Rough figures, taken from calculations and perturbed at random

Crystal, Space group, System, Method, Remark, Result
anatase (titanium dioxide), -, (H_i + Mg_Ti) complex, approximate HSE06, the host may rearrange around Mg_Ti–H_i(+1), ε(1+/1−) − E_v 1.26 eV
m-hafnia, -, (v_O + Ca_Hf) complex, approximate HSE06, at or just beyond a band edge in HSE06, E_c − ε(2−/3−) -0.3 eV
monoclinic zirconium dioxide, "P21/c, no. 14", (v_O + Al_Zr) complex, approximate HSE06, -, pair binding energy (isolated defects minus complex) for neutral defects 3.69 eV
gallium nitride, -, (v_Ga + Mn_Ga) complex, approximate HSE06, -, pair binding energy (isolated defects minus complex) for E_F = E_v + E_g/2 0.73 eV
4H-silicon carbide, "P63mc, no. 186", (N_C + As_Si) complex, approximate HSE06, -, pair binding energy (isolated defects minus complex) for (As_Si-N_C)^2+ from As_Si^1+ + N_C^1+ -0.97 eV
rhombohedral LAO, "R-3c, no. 167", (Si_Al + Hf_Al) complex, approximate HSE06, -, pair binding energy (isolated defects minus complex) for neutral defects -0.07 eV
InGaZnO4, P2/m, "N on O's site next to Zn on Ga's site, an ordered alloy", approximate HSE06, the host may rearrange around N_O–Zn_Ga(+4); N_O–Zn_Ga(+4) may not be converged; N_O–Zn_Ga(+3) may not be converged, ε(4+/3+) − E_v 0.63 eV
gallium arsenide, -, (Si_Ga + Si_As) complex, approximate HSE06, -, pair binding energy (isolated defects minus complex) for neutral defects 2.03 eV
zircon-type ZrSiO4, -, (F_O + F_O) complex, approximate HSE06, the host may rearrange around F_O(-1), pair binding energy (isolated defects minus complex) for (F_O-F_O)^2- from F_O^1- + F_O^1- -0.41 eV
theta-Al2O3, C2/m, Hf on Al's site next to N on O's site, approximate HSE06, -, pair binding energy (isolated defects minus complex) for E_F = E_v + E_g/2 0.77 eV
HfZrO4, Pc, "Ga on Hf's site next to La on Zr's site, an ordered alloy", approximate HSE06, the host may rearrange around Ga_Hf–La_Zr(0), pair binding energy (isolated defects minus complex) for (Ga_Hf-La_Zr)^0 from Ga_Hf^0 + La_Zr^0 1.54 eV
beta-Ga2O3, C2/m, Fe on Ga's site next to interstitial H, approximate HSE06, -, ε(1+/0) − E_v 2.84 eV
CuAu-type InGaAs2, -, "(Te_As + Be_Ga) complex, an ordered alloy", approximate HSE06, -, pair binding energy (isolated defects minus complex) for neutral defects 1.25 eV
c-indium(III) oxide, -, (Mg_In + Al_In) complex, approximate HSE06, the host may rearrange around Al_In–Mg_In(+1), ε(1+/0) − E_v 0.17 eV
beta-Si3N4, P63/m, Al on Si's site next to a vacancy of N, approximate HSE06, -, ε(2+/0) − E_v 0.8 eV
cadmium telluride, -, "diffusion of interstitial lanthanum, q=+3", approximate r2SCAN, "The lowest form's or the saddle's largest moves, in the smaller cell and then in HSE06, add up to over 0.8 Å, so HSE06's value is less sure", energy barrier for three-dimensional migration 0.93 eV
silicon, -, (N_i + Bi_Si) complex, approximate HSE06, -, ε(1+/0) − E_v 0.48 eV
zinc oxide, -, (In_Zn + Cu_Zn) complex, approximate HSE06, -, "pair binding energy (isolated defects minus complex) for p-type limit, E_F = E_v -0.38 eV"
zinc selenide, -, "diffusion of interstitial manganese, q=+2, unpaired electrons: 5", approximate HSE06, -, energy barrier for three-dimensional migration 0.8 eV
h-boron nitride, -, (Mg_B + B_N) complex, approximate HSE06, -, pair binding energy (isolated defects minus complex) for E_F = E_v + E_g/2 2.23 eV
aluminum arsenide, -, (Be_Al + Be_Al) complex, approximate HSE06, -, E_c − ε(1−/2−) 1.38 eV
zircon-type hafnium silicate, -, (Si_Hf + La_Hf) complex, approximate HSE06, -, E_c − ε(2−/3−) 1.2 eV
aluminum nitride, -, (Y_Al + B_Al) complex, approximate HSE06, -, pair binding energy (isolated defects minus complex) for (B_Al-Y_Al)^1+ from B_Al^1+ + Y_Al^0 0.49 eV
alpha-quartz silica, "P3221, no. 154", (Cu_i + C_Si) complex, approximate HSE06, C_Si–Cu_i(-2) can rearrange into a lower defect; the host may rearrange around C_Si–Cu_i(-2); some electrons of C_Si–Cu_i(-2) may be the host's own; C_Si–Cu_i can rearrange into a lower defect; the host may rearrange around Cu_i(-1), pair binding energy (isolated defects minus complex) for (C_Si-Cu_i)^2- from C_Si^0 + Cu_i^1- + e⁻ 2.42 eV